## (0001) AlSiSe3 surface [P-31m], from the bulk band edges
ML-HSE results
ionization potential: 6.39 eV

## (001) NaSr2IO6 surface [P21/c], from the bulk band edges
ML-HSE results
ionization potential: 5.32 eV

## (100) ordered SrAgSb0.75As0.25 surface [C2], from the bulk band edges
ML-r2SCAN+rVV10 results
ionization potential: 2.73 eV

## manganese(IV) oxide (MnO2) [P-31m], (0001) face, from the bulk band edges
ML-r²SCAN results
ionization potential: 8.66 eV

## (120) Ag2Si2O5 surface [Pbcn], from the bulk band edges
ML-r²SCAN results
ionization potential: 6.43 eV

## (10-11) K7Hf2TaH12O16 surface [R-3], from the bulk band edges
ML-r2SCAN+rVV10 results
ionization potential: 4.96 eV

## bismuth chromium vanadium oxide (BiCrVO5) [P-1], (010) face, from the bulk band edges
ML-r2SCAN+U results
ionization potential: 5.24 eV

## (010) CeHfO2N surface [Pna21], from the bulk band edges
ML-r²SCAN results
ionization potential: 2.94 eV

## indium tungsten nitride (InWN3) [Cc], (110) face, from the bulk band edges
ML-r²SCAN results
ionization potential: 6.04 eV

## (101) CrSbSe2 surface [Pnma], from the bulk band edges
ML-HSE results
ionization potential: 5.04 eV

## bismuth aluminum telluride (BiAl7Te12) [C2/m], (001) face, from the bulk band edges
ML-r2SCAN+rVV10 results
ionization potential: 5.20 eV

## (0001) Rb2LiNb2V2CdO8 surface [P-3m1], from the bulk band edges
ML-HSE results
ionization potential: 2.69 eV

## Li7SbSe2 [I4/mmm], (114) surface, from the bulk band edges
ML-r2SCAN+rVV10 results
ionization potential: 3.56 eV

## calcium titanium vanadium oxide (CaTiV2O8) [C2/m], (001) face, from the bulk band edges
ML-HSE results
ionization potential: 6.80 eV

## (001) ScAg7SnSe2S4 surface [P-1], from the bulk band edges
ML-r²SCAN results
ionization potential: 5.12 eV

## magnesium selenide (MgSe) [F-43m], (100) face, from the bulk band edges
ML-HSE results
ionization potential: 6.72 eV

## Sr2PO4Cl [Pbcm], (011) surface, from the bulk band edges
ML-r²SCAN results
ionization potential: 6.34 eV

## magnesium fluorotitanate (MgTiF6) [R-3], (01-12) face, from the bulk band edges
ML-r²SCAN results
ionization potential: 10.91 eV

## strontium hafnium tin oxide (Sr2HfSnO6) [P21], (101) face, from the bulk band edges
ML-HSE results
ionization potential: 6.32 eV

## La2AgGaSe5 [Cmc21], (100) surface, from the bulk band edges
ML-HSE results
ionization potential: 5.25 eV

## (101) RbNb(PO4)2 surface [C2/m], from the bulk band edges
ML-r²SCAN results
ionization potential: 8.02 eV

## cesium praseodymium telluride (CsPrTe2) [R-3m], (01-18) face, from the bulk band edges
ML-r2SCAN+rVV10 results
remark: 4f levels left out
ionization potential: 4.44 eV

## sodium lithium tantalum oxide (Na2LiTaO4) [Fddd], (101) face, from the bulk band edges
ML-HSE results
ionization potential: 6.20 eV

## (100) Be3SiO4 surface [C222], from the bulk band edges
ML-r²SCAN results
ionization potential: 5.02 eV

## YIn7N8 [Cm], (001) surface, from the bulk band edges
ML-HSE results
ionization potential: 5.32 eV

## magnesium palladium oxide (MgPdO3) [P-31c], (10-12) face, from the bulk band edges
ML-r²SCAN results
ionization potential: 7.28 eV

## radium indium uranium oxide (Ra3In2UO9) [P-3m1], (0001) face, from the bulk band edges
ML-HSE results
ionization potential: 5.33 eV

## rubidium zinc chloride (Rb2ZnCl4) [Pnma], (100) face, from the bulk band edges
ML-HSE results
ionization potential: 7.23 eV

## (21-31) FrLuPo2 surface [R-3m], from the bulk band edges
ML-HSE results
ionization potential: 3.85 eV

## (010) GaHSiO4 surface [P21/c], from the bulk band edges
ML-r²SCAN results
ionization potential: 7.76 eV

## Y2FeBiO6 [R-3], (0001) surface, from the bulk band edges
ML-r2SCAN+U results
ionization potential: 4.27 eV

## Li2AgAsS4 [I-42m], (110) surface, from the bulk band edges
ML-HSE results
ionization potential: 6.66 eV